Rough figures, taken from calculations and perturbed at random

We ran approximate HSE06 on a H atom at an interstitial site beside Na in place of one Ca atom in fluorite CaF2 and found that its association energy for Na_Ca(0) + H_i(+1) → Na_Ca–H_i(+1) is 0.8 eV.